Learned estimates of DFT results for materials that may not exist (not calculations).

Compound & Symmetry & System & Theory & IP [eV] \\
\hline
Ag₂MgSiSeS₃ & No. 8 & (110) surface & ML-r²SCAN+rVV10 & 5.74 \\
KSnCl3 & Pnma & (010) surface & ML-r²SCAN+rVV10 & 5.61 \\